Estimated by a model fitted to DFT

ML-estimated r2SCAN+rVV10 predicts that a Ti3Se4(10-10)/tetragonal ZrO2(101) junction (remark: this method failed a lab check: work of separation) has a work of separation of 1.32 J/m².
ML-estimated r2SCAN+rVV10 predicts that I4/mcm CuAl2(211) on Fd-3m HfMo2(100) has a work of separation of 4.3 J/m².
ML-estimated r2SCAN+rVV10 gives a NdGa2(10-12)/NaMgAs(001) junction (remark: this method failed a lab check: work of separation) a work of separation of 1.03 J/m².
ML-estimated r2SCAN+rVV10 gives an Ir2P(111)/Nb4O5(101) junction a work of separation of 2.65 J/m².
ML-estimated r2SCAN+rVV10 predicts that Fm-3m PbSe(100) on P4/nmm NdOCl(001) has a work of separation of 0.25 J/m².
ML-estimated r2SCAN+rVV10 gives a SrRuO3(010)/Rb2Se(110) junction (remark: this method failed a lab check: work of separation) a work of separation of 0.95 J/m².
ML-estimated r2SCAN+rVV10 gives a Co2B(211)/TaB2(10-11) junction a work of separation of 3.97 J/m².
ML-estimated r2SCAN+rVV10 gives a NbB2(0001)/TaSi2(0001) junction a work of separation of 5.24 J/m².
ML-estimated r2SCAN+rVV10 predicts that Pm-3m TbHg(111) on P63mc AlN(10-10) (remark: this method failed a lab check: work of separation) has a work of separation of 2.23 J/m².
ML-estimated r2SCAN+rVV10 gives Pm-3m LaSn3(110) on P-3m1 SiTe2(10-10) a work of separation of 1.12 J/m².
ML-estimated r2SCAN+rVV10 gives a wurtzite CuI(10-10)/ZnAl2S4(111) junction a work of separation of 0.74 J/m².
ML-estimated r2SCAN+rVV10 gives a Ra(100)/hexagonal GaN(10-10) junction (remark: this method failed a lab check: work of separation) a work of separation of 1.46 J/m².